Compound  Symmetry  System  Theory  Remark  Result
Zr(0001)/Sr4As2O(001) Schottky contact  -  -  ML-r²SCAN+rVV10 with HSE06 band edges  this method failed a lab check  n-type Schottky barrier -0.03 eV
Si-Ta-Zr-O-N glass (cation ratio Si:Ta:Zr = 57:23:20, N/(N+O) = 0.6)  -  -  ML-r²SCAN with HSE06's shift  a learned potential made the glass; this method failed a lab check  predicted Tauc optical gap 3.40 eV
MoO3(100)/Bi2GeO5(100) heterointerface  -  -  ML-r²SCAN+rVV10 with HSE06 band edges  -  valence band offset ΔEv (positive if lower in Bi2GeO5) -1.58 eV
Fm-3m PbS(110) on Pnma Na2S5(011), fit 2  -  -  ML-r²SCAN+rVV10  this method failed a lab check  work of separation W_sep 0.39 J/m2
C11H16NO5P  P2_1  -  ML-DD-r²SCANH with spin-orbit coupling  -  predicted VBM–CBM gap 7.31 eV
Cs3NbOS3  R3m  -  ML-r²SCAN+rVV10  -  hole effective mass mp* 4.5 m₀
BaSn0.25Ti0.75O3/PbTiO3 on Sr0.5Ca0.5TiO3(001)  -  -  an ML model of a dielectric-dependent hybrid with spin–orbit coupling  this method failed a lab check  conduction band offset ΔEc (positive if lower in BaSn0.25Ti0.75O3) 0.06 eV
RaCu3O4  Cmmm  -  ML-r2SCAN  -  clamped-ion dielectric permittivity ε(∞) 5.64
CaAs2O6  P-31m  -  ML-PBE0  without LO-TO splitting  highest phonon wavenumber at q = 0 (without LO–TO splitting) 752 cm^-1
GaAs1−xPx (x = 0.6875)/ZnxMg1−xS (x = 0.5625) heterojunction grown on GaAs(001)  -  -  ML-HSE06 with spin–orbit coupling  this method failed a lab check  conduction band offset ΔEc (positive if lower in GaAs0.3125P0.6875) 0.11 eV
SnGaInZnOx glass (Sn:Ga:In:Zn = 44:23:21:12)  -  -  ML-r2SCAN  a learned potential made the glass  static dielectric constant 14.4
AcSc6BiTeSe  P-4  -  ML-r2SCAN  -  shear modulus G 34.6 GPa
crystalline NiW on amorphous HfO2 with 2 O/nm² between them  -  -  ML-r2SCAN  a learned potential made the glass  ideal work of separation with unrelaxed surfaces 2.98 J/m2
Mg2NF(001)/AlInAs2(100) [zincblende (110)] heterointerface  -  -  ML-r²SCAN+rVV10 with HSE06 band edges  -  valence band offset ΔEv (positive if lower in AlInAs2) -1.13 eV
K3OF  Pm-3m  interstitial F, in the growth that favours it most  ML-r²SCAN+rVV10 with HSE06 band edges  further charges may be stable  defect formation energy E^f for a mid-gap Fermi level 0.29 eV
Mg2RhPt (0 0 1)  P4/mmm  -  ML-RPBE  -  ΔE_H (RPBE) -0.57 eV
Y12Mn15Nb10Pt18 (1 1 0)  I4/m  -  ML-r2SCAN  -  vacuum work function 3.38 eV
Si–Sb–Te–Se glass (5 at.% Si, 24 at.% Sb, 63 at.% Te and 8 at.% Se)  -  -  ML-r²SCAN with HSE06's shift  a learned potential made the glass; this method failed a lab check  predicted Tauc optical gap 0.66 eV
Sb2SiS5  C2/c  -  ML-r²SCAN+rVV10  -  bulk elastic modulus 18.1 GPa
cation-ordered wurtzite Zn3WN4  -  aluminum incorporated on the zinc sublattice (AlZn)  ML-HSE06  further charges may be stable  trap level Et − Ev (0/+1) 3.40 eV
monolayer ZrS2 on Bi(0001)  -  -  ML-r²SCAN+rVV10 with HSE06 band edges  this method failed a lab check  n-type Schottky barrier 0.25 eV
Dy2CF2  P-3m1  -  ML-r2SCAN  -  clamped-ion dielectric permittivity ε(∞) 6.38
ErPt2 on Cd2SeTe(110)  -  -  ML-r²SCAN with HSE06 band edges  this method failed a lab check; 4f levels left out  n-type Schottky barrier -0.24 eV
CaPd3S4 (2 1 1)  Pm-3n  -  ML-r2SCAN  -  surface energy σ 0.84 J/m2